ML-r2SCAN predicts that the (001) surface plane of monoclinic Zr4RhSi4 (space group C2/m) has a surface energy of 1.98 J/m2. ML-r2SCAN+rVV10 predicts that the (123) surface plane of orthorhombic KRbZn2HgTe4 (space group Ibam) has a surface energy of 0.33 J/m2.